Estimates, from a fitted model

# ML-estimated melting point [K]; ML-estimated bulk modulus [GPa]; ML-estimated atomic volume [Å³]; ML-estimated total thermal conductivity [W/m·K]
intermetallic Pr<sub>26</sub>Sc<sub>8</sub>In<sub>9</sub> | 1214 43.6 30.5 5.7
Lu<sub>2</sub>Ge<sub>17</sub> (lutetium germanide) | 844 78 19.60 15
Cu9Ir31 | 1953 288 13.70 70
Rb<sub>9</sub>La<sub>3</sub>SbCl<sub>23</sub> | 869 14.7 32.4 0.54
Cr3Si-type Ta<sub>3</sub>Pt | 2626 260 17.11 9
palladium tetrachloride | 386 15.7 24.2 3.3
ZrPtP (zirconium platinum phosphide) | 1923 189 15.88 7.0
cesium calcium iodide (Cmcm, No. 63) | 915 12.9 44.5 0.55
SOF2 | 164 6.2 16.27 1.4
intermetallic YTa<sub>4</sub>Al<sub>8</sub> (I4/mmm, No. 139) | 1977 134 17.22 19
barium gallate (P2<sub>1</sub>/c, No. 14) | 1809 80 15.54 3.5
ONb2Se3 | 1477 53 20.0 3.4
TmRb<sub>3</sub>I<sub>6</sub> (thulium rubidium iodide) | 919 10.9 47.0 0.55
AuSBr (Pnma, No. 62) | 543 17.7 26.1 1.0
AlTeF7 | 617 22.7 13.59 1.5
B<sub>4</sub>Cl<sub>2</sub>O<sub>3</sub> | 534 12.4 17.08 5.1
Li<sub>17</sub>Ge<sub>4</sub> (lithium germanide) | 975 27.8 16.09 3.2
Sb<sub>2</sub>Rh<sub>3</sub>SeS | 1286 108 18.45 3.8
intermetallic Gd<sub>26</sub>Mg<sub>9</sub>Ru<sub>8</sub> | 1099 55 26.6 1.8
intermetallic VGaPt | 1588 163 15.32 8
Cs<sub>2</sub>NbTlS<sub>4</sub> (cesium niobium thallium sulfide) (Fddd, No. 70) | 1081 17.2 33.1 0.61
V<sub>0.85</sub>Cr<sub>0.15</sub>C<sub>0.876</sub> (vanadium chromium carbide) (Fm-3m, No. 225) | 2473 275 9.45 17
Ti<sub>2</sub>H<sub>2</sub>O<sub>3</sub> (R-3, No. 148) | 1332 112 8.85 3.2
Dy<sub>3</sub>Al<sub>5</sub>O<sub>12</sub> (dysprosium aluminum oxide) | 2236 189 10.84 9
intermetallic Ho<sub>2</sub>Ga<sub>17</sub> | 749 71 18.49 22
Zn<sub>0.8</sub>Hg<sub>0.2</sub>As<sub>2.92</sub> (zinc mercury arsenide) (Im-3, No. 204) | 915 53 22.7 1.6
Na<sub>3</sub>Sn<sub>3</sub>SN<sub>3</sub> | 1047 46.6 18.37 2.6
Lu<sub>4</sub>Zr<sub>3</sub>O<sub>12</sub> (lutetium zirconium oxide) | 2662 170 12.67 2.2
K3LaCl6 | 939 17.4 32.2 1.0
KSe<sub>3</sub>Ag<sub>2</sub> (Cmcm, No. 63) | 819 28.4 26.0 4.4
Cs<sub>3</sub>EuCl<sub>6</sub> (cesium europium chloride) | 968 14.7 38.3 0.9
LuZr<sub>2</sub>Sc<sub>6</sub>NiN<sub>10</sub> | 2478 198 11.45 5.4